In4Ga3As3Au2 (Cm) / ML-DFT-PBEsol / estimated band gap: 0.00 eV
tetragonal Rh5CaP3 (P4/nmm) / ML-DFT-r2SCAN / energy of formation: -0.96 eV/atom
triclinic C15H10ClSbOS2 (P-1) / ML-DFT-HSE06 / estimated band gap: 3.00 eV
Zr(PO4)F (C2/c) / ML-DFT-HSE06 / estimated band gap: 6.23 eV
Fm-3m Xe(100) covered by Pm-3m BaSnO3(100) / ML-r2SCAN+rVV10 with HSE06 band edges / valence offset (film less substrate): 1.56 eV
cubic Ca3PbTe4 (Pm-3m), calcium vacancy diffusion, ion charge: 2, path: the easiest / ML-HSE06 on a learned potential's paths / migration barrier: 1.46 eV
interface of Ga0.25Al0.75P with In0.1875Al0.8125As0.9375Sb0.0625, strained to In0.4375Al0.5625As0.4375P0.5625 (110) / ML-HSE06 + SOC (remark: this method failed a lab check) / electron barrier from the first layer into the second: 0.34 eV
TiTa3Si2 (Fmm2), (113) surface / ML-DFT-r2SCAN / surface energy: 2.69 J/m2
orthorhombic YBaLiSe3 (Cmcm) / ML-DFT-r2SCAN / bulk modulus: 43.6 GPa
tetragonal TaRu2Ge (110) surface (I4/mmm) / ML-r2SCAN+rVV10 / surface energy: 2.15 J/m2
monoclinic Zn4Ba8As7 (40-3) surface (C2) / ML-r2SCAN+D4 / surface energy: 0.58 J/m2
YIn23Al8P32 (P-42m) / ML-DFT-r2SCAN / mean lattice thermal conductivity with one isotope of each element at 300 K by the Boltzmann equation in r2SCAN: 22.3 W/(m K)